Estimates, from a fitted model

compound | ML-estimated Debye characteristic temperature [K]
Mg₃B₂Rh₂, 450
ZrP1.74S0.26 (P4/nmm), 480
BaV₂CrSnO₁₁, 340
SrLaAgS₃, 260
TmW₂, 270
LuFe₁.₉Ni₀.₁Si₂, 410
Si₂Ru, 600
ScNi₂Bi, 250
Co₂Sr, 240
HfSe₀.₈₂₈P₀.₀₇₂, 260
Sr₂Zr₂Sb₂Cl₂O, 230
Ti₀.₉₄Al₀.₀₆, 410
InNdSi, 300
V₂.₈₅Nb₀.₁₅Sb₇, 260
CaIr3, 240
CaNi₂Sb₂ (#139), 250